Machine-learning estimates, not calculations

Nb2GaC(0001) [P63/mmc] on an YPt2(110) [Fd-3m] substrate by surrogate r²SCAN+rVV10 -> W_sep 4.52 J m-2
Nb2B3(010) [Cmcm] on a TlBr(110) [Pm-3m] substrate by surrogate r²SCAN+rVV10 (remark: this method failed a lab check: work of separation) -> W_sep 1.36 J m-2
TiSi2(001) (C54 structure) with an Al3Sc(111) overlayer by surrogate r²SCAN+rVV10 (remark: this method has passed no lab check, and failed one on pairs that react) -> W_sep 2.87 J m-2
BaF2(111) (fluorite structure) with a Zr(0001) overlayer by surrogate r²SCAN+rVV10 (remark: this method failed a lab check: a work of adhesion's change between two substrates) -> W_sep 0.86 J m-2
Cmcm ZrSi(010) on P63/mmc Mg(10-10) by surrogate r²SCAN+rVV10 -> W_sep 1.88 J m-2
Mo(110) [Im-3m] on a Nb6C5(11-1) [C2/m] substrate by surrogate r²SCAN+rVV10 -> W_sep 4.09 J m-2
Sc2C(01-11) [P-3m1] on an AuSn4(110) [Ccce] substrate by surrogate r²SCAN+rVV10 -> W_sep 1.91 J m-2
I4/mcm Pt3Ge(211) on P6/mmm VB2(10-11) by surrogate r²SCAN+rVV10 -> W_sep 3.04 J m-2